Surrogate-model predictions

SiGe (space group F-43m), migration of interstitial chromium, ordered zinc-blende, charge -1; surrogate HSE06; migration energy 0.77 eV
Si (space group Fd-3m), Br on the Si site paired with a Si vacancy [+1], diamond-cubic; surrogate HSE06; migration energy 2.13 eV
SiC (space group F-43m), 0 state of vacancy-mediated S_C (V_C partner), 3C; estimated r2SCAN; energy barrier for diffusion (excluding formation) 4.14 eV
ZnTe, interstitial Mg atom, q = 0, zinc-blende; surrogate r2SCAN; rate-limiting migration barrier 0.97 eV
Ga2O3, interstitial Nb atoms in the +2 charge state, β-phase; ML-r2SCAN; activation energy for migration 1.07 eV
Al2O3 (space group R-3c), migration of interstitial Fe, corundum, charge +4; surrogate r2SCAN; migration barrier 4.24 eV
InGaZnO4, mobile interstitial P in the +3 charge state, ordered crystalline; estimated HSE06; migration barrier 1.78 eV
In2O3 (space group Ia-3), migration of interstitial phosphorus, bixbyite, charge -1; ML-estimated HSE06; kinetic barrier to long-range diffusion 1.64 eV
zinc-blende CdTe, mobile interstitial Ta, q = +1; estimated r2SCAN; diffusion barrier 1.09 eV
wurtzite GaN, Ta_i^+4; surrogate r2SCAN; migration energy 1.61 eV
GaP (space group F-43m), vacancy-mediated C diffusion, zinc-blende, on P's site, paired with a vacancy of P, charge 0; ML-predicted r2SCAN; migration energy 2.62 eV
Cu2O (space group Pn-3m), interstitial Hf, q = +4, cuprite; surrogate HSE06; kinetic barrier to long-range diffusion 1.09 eV
Ge, diffusing O interstitials carrying total charge -2, diamond-cubic; estimated HSE06; migration barrier 1.35 eV
GeO2 (space group P42/mnm), migration of interstitial Ca, rutile, charge +2; ML-predicted r2SCAN; migration barrier 0.66 eV
Y2O3 (space group Ia-3), migration of interstitial Cl, bixbyite, charge -1; ML-estimated r2SCAN; migration enthalpy 1.64 eV